Estimated by a model fitted to DFT

P42/n Hf3Ge(110) on I41/amd HfSiO4(101) was studied in ML-predicted r²SCAN+rVV10 (remark: this method failed a lab check: work of separation), where its W_sep equals 2.29 J/m2.